Estimates for ideal, clean interfaces

| Compound | Theory | Remark | W_sep [J m⁻²] |
|---|---|---|---|
| Pmmn RuB2(110) on Pm-3m BaMoO3(100) | surrogate r²SCAN+rVV10 | - | 2.1 |
| ZrIr₃(100)/CaTiO₃(010) junction | surrogate r²SCAN+rVV10 | this method failed a lab check: work of separation | 2.9 |
| Pm-3m Ti3AlC(111) on R-3c Ni3C(01-12) | surrogate r²SCAN+rVV10 | - | 4.7 |
| Be(0001)/baddeleyite-type HfO₂(1̄11) | surrogate r²SCAN+rVV10 | this method failed a lab check: a work of adhesion's change between two substrates | 1.2 |
| K₂PtCl₆(100)/Li₂ZrF₆(101̄0) junction | surrogate r²SCAN+rVV10 | - | 0.2 |
| Im-3m Fe(111) on R-3 CrI3(0001) | surrogate r²SCAN+rVV10 | this method failed a lab check: work of separation | 1.1 |
| P6222 NbSi2(10-10) on Fm-3m CdF2(110) | surrogate r²SCAN+rVV10 | this method failed a lab check: work of separation | 1.9 |
| Be(101̄0)/ZnV₂O₆(101̄) junction | surrogate r²SCAN+rVV10 | this method failed a lab check: work of separation | 2.1 |
| I4/mcm Hf2Ge(101) on Pm-3m TmMg(110) | surrogate r²SCAN+rVV10 | - | 2.5 |
| NdSe(100)/Ni₃Sn₄(100) junction | surrogate r²SCAN+rVV10 | - | 2 |
| hexagonal NbN(101̄0)/Pt₂Te₃(0001) junction | surrogate r²SCAN+rVV10 | - | 0.4 |
| NaF(100)/monoclinic Ga₂O₃(100) junction | surrogate r²SCAN+rVV10 | - | 0.4 |
| LaZn₅(0001)/InSb(111)A junction | surrogate r²SCAN+rVV10 | this method failed a lab check: work of separation | 1.4 |
| Nb₂Se(100)/PbSb₂O₆(112̄0) junction | surrogate r²SCAN+rVV10 | this method failed a lab check: work of separation | 2.3 |
| Pm-3m K3AuO(110) on Ia-3 Dy2O3(110) | surrogate r²SCAN+rVV10 | - | 1 |
| I4/mcm Zr2Ni(101) on Pmc21 AlGaN2(010) [wurtzite (10-10)] | surrogate r²SCAN+rVV10 | this method failed a lab check: work of separation | 3.3 |